Values estimated by a neural network for known or invented materials (not calculations)

ML-r²SCAN predicts that Ag7S4 (Pnma) has an average interband dielectric loss factor ε″ over the 800–2500 nm band of 4.
ML-r²SCAN predicts that Hf₄Ti₄Al₂Ga₃Pd₁₈ (P6̄) has an average interband dielectric loss factor ε″ over the 800–2500 nm band of 38.
ML-r²SCAN predicts that Hf₂Nb₈CoMo₂Rh₂ (Pmmn) has an average interband dielectric loss factor ε″ over the 800–2500 nm band of 63.
ML-r²SCAN predicts that La₂RuRhB₂Bi₂ (P4̄m2) has an average interband dielectric loss factor ε″ over the 800–2500 nm band of 22.